According to ML-r2SCAN+rVV10, Rb4H14CaN2O7 [P-1] has a C13 of 18 GPa.
According to ML-r2SCAN+rVV10, La9Th3Sb10S2 [C2/m] has a C13 of 44 GPa.
At the ML-DFT (r2SCAN) level, Hf4SnIn [Cmcm] shows a C13 of 83 GPa.
At the ML-DFT (r2SCAN) level, Hf4Sc2Ti2FeNi9 [P-31m] shows a C13 of 107 GPa.
According to ML-DFT (r2SCAN), Hf2SnSb3 [P-4m2] has a C13 of 51 GPa.
According to ML-DFT (r2SCAN), Hf6C3O2N [C2/m] has a C13 of 148 GPa.
At the ML-DFT (r2SCAN) level, ScAlPdW3Au4 [Pnma] shows a C13 of 135 GPa.
According to ML-DFT (r2SCAN), Ti6AgZn5 [Cmmm] has a C13 of 97 GPa.
According to ML-DFT (r2SCAN), LaMn3Al10Fe3 [P-6m2] has a C13 of 42 GPa.
According to ML-DFT (r2SCAN), V5FePt4 [P4/mmm] has a C13 of 135 GPa.
According to ML-DFT (r2SCAN), AlZn [Cmme] has a C13 of 65 GPa.
At the ML-DFT (r2SCAN) level, LaPd4Li [Cmmm] shows a C13 of 83 GPa.
At the ML-DFT (r2SCAN) level, La2CoIr3 [R-3m] shows a C13 of 115 GPa.
At the ML-DFT (r2SCAN) level, Hf3Pd2AuAg3 [P-62m] shows a C13 of 116 GPa.
According to ML-DFT (r2SCAN), MgHf2Co2Ir2Ge [P-4m2] has a C13 of 152 GPa.
At the ML-DFT (r2SCAN) level, SrFe2OP2 [Pmmn] shows a C13 of 36 GPa.
At the ML-DFT (r2SCAN) level, Hf2Ni14Ag3 [R32] shows a C13 of 120 GPa.
According to ML-r2SCAN+rVV10, FeNb2S6 [C2/m] has a C13 of 21 GPa.
At the ML-DFT (r2SCAN) level, Pd2Cu3Ag2 [P4bm] shows a C13 of 132 GPa.
According to ML-DFT (r2SCAN), Ca24LaZn10Ir3 [C2/c] has a C13 of 20 GPa.
According to ML-DFT (r2SCAN), ZrMn4Ni12Sb3 [P3m1] has a C13 of 95 GPa.
According to ML-DFT (r2SCAN), Zr2FeGaC [P4/mmm] has a C13 of 75 GPa.
At the ML-DFT (r2SCAN) level, Ga6CuAu5 [C2221] shows a C13 of 90 GPa.
At the ML-DFT (r2SCAN) level, Y2IrO3 [Immm] shows a C13 of 102 GPa.